Formula & Symmetry & Functional & Least unscreened plasma energy over polarisations [eV] \\
\hline
tetragonal Au1 Ga2 Nb4 Pt1 & P$\bar{4}$2m & ML-DFT (r2SCAN) & 3.04 \\
YZrGa3 & Cmcm & ML-DFT (r2SCAN) & 2.25 \\
BaLaRu2Se5 & P4/mmm & ML-r²SCAN+rVV10 & 0.72 \\
orthorhombic Mo1 Ta1 Ti2 & Immm & ML-DFT (r2SCAN) & 4.03 \\
tetragonal Au1 Ca1 N1 Ra2 & P4/mmm & ML-r²SCAN+rVV10 & 2.63 \\
hexagonal Cu3 Pt1 Sc2 & P6$_{3}$/mmc & ML-DFT (r2SCAN) & 3.39 \\
rhombohedral Ce2 Rh1 Sc4 Zn1 & R$\bar{3}$m & ML-DFT (r2SCAN) & 1.81 \\
tetragonal Ca2 Ge3 Pd4 Sn1 & P$\bar{4}$m2 & ML-DFT (r2SCAN) & 3.44 \\
orthorhombic Al1 In1 Mg2 Pt4 & Amm2 & ML-DFT (r2SCAN) & 4.79 \\
monoclinic Al3 Cu5 Mg42 Nb10 & P2/m & ML-DFT (r2SCAN) & 2.02 \\
SrLa2Ti2Zn4Rh3 & I4/mmm & ML-DFT (r2SCAN) & 2.01 \\
orthorhombic Au1 Rh1 Ta1 & Imm2 & ML-DFT (r2SCAN) & 2.93 \\
monoclinic Au2 Ca5 In3 Rh2 Zn1 & C2/c & ML-DFT (r2SCAN) & 2.32 \\
monoclinic Hf1 Mg2 Sb4 Ti1 & P2/m & ML-DFT (r2SCAN) & 1.99 \\
tetragonal Ga1 Ir2 Mg4 Pd2 Si4 & P4mm & ML-DFT (r2SCAN) & 3.40 \\
Y24Lu3Ga9Sb2S6 & Cm & ML-r²SCAN+rVV10 & 1.09 \\
orthorhombic Ir1 Te1 & Pbam & ML-DFT (r2SCAN) & 3.29 \\
orthorhombic Au1 Bi2 Pd5 & Pmma & ML-DFT (r2SCAN) & 3.50 \\
orthorhombic Ga8 Rh3 Tb3 & Immm & ML-DFT (r2SCAN) & 2.48 \\
orthorhombic Mo1 Nb1 Ti2 & Immm & ML-DFT (r2SCAN) & 4.34 \\
orthorhombic Pt1 Rh4 & Imma & ML-DFT (r2SCAN) & 7.69 \\
tetragonal Al2 Lu3 & P4$_{2}$/mnm & ML-DFT (r2SCAN) & 1.52 \\
orthorhombic Ca1 Ir1 Zn4 & Pmma & ML-DFT (r2SCAN) & 2.86 \\
monoclinic Au1 Mn2 Te6 & P2$_{1}$/c & ML-DFT (r2SCAN) & 1.80 \\
tetragonal Nb1 Pd6 Te1 & P4/mmm & ML-DFT (r2SCAN) & 3.14 \\
hexagonal Al2 Nb6 Ni1 & P$\bar{6}$2m & ML-DFT (r2SCAN) & 1.99 \\
monoclinic Bi1 La4 Sb1 Se2 & P2/m & ML-r²SCAN+rVV10 & 3.34 \\
tetragonal Pd1 Rh8 & I4/mmm & ML-DFT (r2SCAN) & 6.79 \\
hexagonal B2 Hf1 & P6/mmm & ML-DFT (r2SCAN) & 4.69 \\
orthorhombic Fe1 Pt3 Sc1 & Pmmm & ML-DFT (r2SCAN) & 3.30 \\
rhombohedral Nb1 Rh6 Ru4 Zn3 & R3m & ML-DFT (r2SCAN) & 3.34 \\
orthorhombic Ge1 K2 Ni3 Sn1 & Pmma & ML-DFT (r2SCAN) & 0.89 \\